Estimates, from a fitted model

# ML-estimated static relative permittivity; ML-estimated energy gap [eV]; ML-estimated volume modulus [GPa]; ML-estimated enthalpy of formation [eV per atom]
Cl4 H1 O12 Tb1 [#14] 5.7, 6.96, 22, -0.59
Ca1 Ge1 O5 Si1 12.7, 5.98, 140, -2.86
Ga1 In1 O4 Sr1 11.6, 3.75, 120, -2.44
Fe3 N4 O15 Pr3 Ti6 40.7, 1.21, 170, -2.66
PbICl 32.1, 3.15, 25, -0.92
Nb2 Nd1 Rb1 S7 25.9, 1.42, 34, -1.44
Al₀.₃₅In₀.₆₅N 10.9, 2.21, 160, -0.61
Cs2PbSe2O8 [R-3m] 15.2, 4.13, 32, -1.36
Cu1 F3 Tl1 10.8, 2.75, 45, -1.86
Hf3 O9 S1 14.3, 5.79, 150, -3.12
Ba2 Ge2 Mn1 Se7 10.9, 2.13, 34, -1.15
Na₁.₇₂Ag₀.₂₈MoO₄ 7.4, 3.36, 48, -2.01
BiTaCu₀.₀₀₇Ti₀.₀₀₄₈V₀.₀₀₁₂O₄.₀₂₂ 62, 3.16, 110, -2.32
As6 Cl1 Cs6 O14 Rb1 7.6, 4.10, 24, -1.78
Li3 Na1 O8 Pr2 W1 18.9, 3.75, 100, -2.76
B3 Bi1 O10 Sr4 14.5, 3.63, 71, -2.81
RbInS2O6 7.5, 4.79, 27, -1.69
La1 O10 Sr4 Tl3 19.5, 2.49, 100, -2.26
B3 Ba4 Nd1 Ni2 O12 12.0, 3.54, 100, -2.83
Cs2TaH7 6.8, 4.33, 15, -0.25
Ba3 Nb3 O12 Pr1 47.2, 3.98, 110, -3.27
Co1 O7 Pb2 Te2 20.4, 2.92, 47, -1.20
Be0.09Mg0.91O 10.2, 7.66, 160, -3.11
B3 Ba4 Gd1 O10 11.8, 5.44, 80, -3.20
Sr2HfRuO6 21.6, 1.02, 170, -2.86
La2 O16 S4 Sr1 8.5, 7.35, 60, -2.45
K1.85Ag0.15MoO4 [Fd-3m] 6.7, 3.72, 34, -2.12
Ba4Ti5Si4O22 40.5, 3.52, 110, -3.32
B4 Ga3 La1 O12 12.4, 5.97, 160, -2.71
Ba3 Mg1 S9 Ta2 31.6, 1.61, 61, -1.77